Estimates for ideal, clean interfaces

Within ML-predicted r2SCAN+rVV10, the orthorhombic ScGe(010)/tetragonal Sn(101) interface is found to have a work of separation of 1.42 J/m².

the hexagonal Nd(0001)/tetragonal CoGa3(001) interface was studied in ML-predicted r2SCAN+rVV10, where its work of separation equals 2.92 J/m².

Within ML-predicted r2SCAN+rVV10, the AuCu3-type TmIn3(110)/cubic GaP(110) interface (remark: this method failed a lab check: work of separation) is found to have a work of separation of 1.38 J/m².

Within ML-predicted r2SCAN+rVV10, the TaN(10-10) [P-6m2]/cubic Laves phase HfMo2(100) interface is found to have a work of separation of 3.4 J/m².

Within ML-predicted r2SCAN+rVV10, the trigonal IrGe4(10-10)/trigonal CaCd2P2(10-11) interface (remark: this method failed a lab check: work of separation) is found to have a work of separation of 1.21 J/m².

Within ML-predicted r2SCAN+rVV10, P4/nmm BaHCl(001) on F-43m CdSe(110) is found to have a work of separation of 0.26 J/m².

the cubic NbN(100)/hexagonal PtSn(10-10) interface was studied in ML-predicted r2SCAN+rVV10, where its work of separation equals 1.3 J/m².

Within ML-predicted r2SCAN+rVV10, Zr-terminated CaZrO3(010) covered by Fe(110) (remark: this method failed a lab check: a work of adhesion's change between two substrates) is found to have a work of separation of 1.74 J/m².

Si-terminated CoSi(111) covered by Pt(111) was studied in ML-predicted r2SCAN+rVV10 (remark: this method has passed no lab check, and failed one on pairs that react), where its work of separation equals 3.99 J/m².

Within ML-predicted r2SCAN+rVV10, the orthorhombic YSi(010)/trigonal NiTe2(0001) interface is found to have a work of separation of 1.63 J/m².

the β-W(111)/rhombohedral Bi2Te2S(0001) interface was studied in ML-predicted r2SCAN+rVV10 (remark: this method failed a lab check: work of separation), where its work of separation equals 2.54 J/m².

the AuCu3-type TmIn3(100)/antifluorite Ir2P(100) interface was studied in ML-predicted r2SCAN+rVV10, where its work of separation equals 4.05 J/m².

Within ML-predicted r2SCAN+rVV10, TaSi2(11−21) covered by Ti(0001) (remark: this method has passed no lab check, and failed one on pairs that react) is found to have a work of separation of 4.58 J/m².

R3m GeTe(11-20) on R-3m RbLaS2(10-14) was studied in ML-predicted r2SCAN+rVV10, where its work of separation equals 0.46 J/m².

Fm-3m TiN(100) on Cmcm ZrSi(010) was studied in ML-predicted r2SCAN+rVV10, where its work of separation equals 1.35 J/m².

the monoclinic Sr2B2O5(101)/rhombohedral B6P(10-11) interface was studied in ML-predicted r2SCAN+rVV10, where its work of separation equals 0.43 J/m².